Learned estimates of DFT results for known or invented materials (not simulated directly)

With ML-r2SCAN, we obtain for amorphous W83Hf10Al7 oxide (remark: a learned potential made the glass) an ε(0) of 10.
Calculations on the Ba₃CuS₉U₂ (22-1) surface (space group Cm, monoclinic) with ML-r2SCAN+rVV10 yield a specific surface energy of 0.6 J m-2.
Calculations on Cl2ZrHgP8 (space group P2/m) with ML-r2SCAN yield a shear elastic modulus of 13 GPa.
With ML-HSE06, we obtain for CeCl₆H₂ (space group C2/c, monoclinic) a predicted band gap of 2.6 eV.
Calculations on the Ge₂N₂Sr₃ (10-1) surface (space group P2₁/m, monoclinic) with ML-r2SCAN yield a specific surface energy of 0.8 J m-2.
Calculations on 1L-InSe contacted by ZrSiTe with ML-r2SCAN+rVV10 yield an unrelaxed work of adhesion of 0.3 J m-2.
Calculations on F₄Li₂Pd (space group C2/m, monoclinic) (T/K = 300) with ML-r2SCAN yield a monoisotopic lattice thermal conductivity of 5 W/(m·K).
With ML-PBEsol, we obtain for FrO₄YZr (space group P-42₁m, tetragonal) a predicted band gap of 3.3 eV.
Calculations on LiLu2BiO6 (space group P1) with ML-DD-r2SCANH yield a predicted band gap of 4.0 eV.
Calculations on Ag₂BaS₂Se₂Si (space group Fmm2, orthorhombic) with ML-HSE06 yield a predicted band gap of 1.6 eV.
Calculations on a vacant S site (Va(S)) in Bi₂Ca₂SSr₂ (space group I4/mmm, tetragonal) with ML-DD-RSH-CAM (remark: further charges may be stable) yield an acceptor ionization energy (0/−) of 1.6 eV.
Calculations on the In₄Rh₂Y₃ (12-31) surface (space group P-6, hexagonal) with ML-r2SCAN yield an electron work function of 3.8 eV.
With ML-HSE06 on a learned potential's paths, we obtain for Sr diffusion via vacancies in GaO₆SbSr₂ (space group C2/m, monoclinic) (ion charge: 2, path: the easiest) an activation energy for migration of 3.2 eV.
With ML-r2SCAN, we obtain for the (20-1) surface of ScZrNiSi2 (space group C2/m) an electron work function of 3.2 eV.
With ML-r2SCAN+rVV10, we obtain for the CsRa₄Sb₃ (100) surface (space group P4/mmm, tetragonal) an IP of 2.6 eV.
With an ML model of the study of adsorption in HSE06+D4 (starting from r2SCAN's structures), we obtain for the Au₅Ca₆P (201) surface (space group Cmmm, orthorhombic) a HSE06-D4 E_ad of H of -0.5 eV.
With ML-r2SCAN+rVV10, we obtain for Ag₃NbSe₄ (space group P-43m, cubic) a conduction-band effective mass of 1.5 m_0.
Calculations on melt-quenched amorphous Nb₀.₃₃Sn₀.₂₉Ge₀.₂₉Se₀.₀₉ with ML-r2SCAN (remark: a learned potential made the glass) yield an ε(0) of 23.
Calculations on AlHf₂O₇Tl (space group Pca2₁, orthorhombic) with ML-r2SCAN+rVV10 yield an E_form of -3.0 eV per atom.
With ML-r2SCAN, we obtain for amorphous Si54Ti24Y14Al8 oxynitride with 5% N (remark: a learned potential made the glass) a ΔE_form of -3.0 eV per atom.
With ML-r2SCAN, we obtain for Ti5TaC2N4 (space group Cmmm) a bulk modulus K of 299 GPa.
With ML-r2SCAN+rVV10, we obtain for RbLiCN2 (space group P4/nmm) a bulk modulus K of 41 GPa.
With an ML model of a learned potential, we obtain for melt-quenched amorphous Y₀.₆Si₀.₄Ox a specific mass of 4.2 g/cc.
Calculations on crystalline W₃CaN₄/amorphous Al₂O₃, with 7 O/nm² at the interface with ML-r2SCAN (remark: a learned potential made the glass; this method failed a lab check) yield an effective metal work function of 4.9 eV.